These calculated values have been blurred a little, so none is exact.

Applied to Ga migration by the interstitial mechanism in ZrO2 (P21/c, monoclinic, charge +1), approximate r2SCAN meta-GGA gives the migration energy along [1 0 1] as about 2.88 eV.
The entry for diffusion of interstitial S in corundum alumina (+2 charge state) records the approximate r2SCAN meta-GGA E_mig for 3D diffusion as 2.66 eV.
Checked the approximate HSE06 hybrid DFT migration energy in the (0 0 1) plane for diffusion of interstitial Zn in 4H-silicon carbide (neutral) and got 1.64 eV.
Method: approximate r2SCAN meta-GGA; property: migration energy along [0 1 1]; structure: the Mn–vacancy pair moving on the Ti sublattice in C54 titanium disilicide; value: about 3.6 eV.
We consider diffusion of interstitial Al in hexagonal lanthanum oxide (+3 charge state) (remark: The lowest form distorts the whole of the smaller supercell, so paths through it had only the larger one's lighter search; The lowest form's or the saddle's largest moves, in the smaller cell and then in HSE06, add up to over 0.8 Å, so HSE06's value is less sure), for which the approximate HSE06 hybrid DFT migration energy in the (0 0 1) plane is about 1.7 eV.
As for diffusion of interstitial Cl in zinc-blende aluminum arsenide (-1 charge state) (remark: r2SCAN's barrier changed by -0.40 eV from the smaller supercell to the larger, so it may not be converged in the cell's size), the E_mig for 3D diffusion with approximate r2SCAN meta-GGA comes out at about 0.93 eV.
With the approximate HSE06 hybrid DFT functional, the E_mig for 3D diffusion for Ca migration by the vacancy mechanism in Sc2O3 (Ia-3, bixbyite, on Sc's site, paired with a vacancy of Sc, charge -4) (remark: The guest and the vacancy have formal charges of one sign, so they may repel, and be kept together only by the definition) works out to 2.4 eV.
This section concerns Se migration by the vacancy mechanism in SiC (P63mc, 4H, on Si's site, paired with a vacancy of Si, charge +1, unpaired electrons: 1), whose migration energy in the (0 0 1) plane in approximate HSE06 hybrid DFT is 6.04 eV.
Note on diffusion of interstitial Li in cuprite cuprous oxide (+1 charge state): E_mig for 3D diffusion with approximate HSE06 hybrid DFT is about 0.01 eV.
As for diffusion of interstitial Ga in bulk 2H-tungsten disulfide (+1 charge state) (remark: r2SCAN's barrier changed by -0.15 eV from the smaller supercell to the larger, so it may not be converged in the cell's size), the migration energy in the (0 0 1) plane with approximate r2SCAN meta-GGA comes out at 1.3 eV.
Entry for diffusion of interstitial Co in zinc-blende gallium antimonide (+1 charge state, unpaired electrons: 2) (remark: The search reached its limit of time before it had tried every likely hop, so a lower path is likelier than usual): approximate r2SCAN meta-GGA E_mig for 3D diffusion = 0.57 eV.
Q: What is the approximate HSE06 hybrid DFT migration energy in the (0 0 1) plane for diffusion of interstitial H in hexagonal boron nitride (+1 charge state)? A: about 0.64 eV.
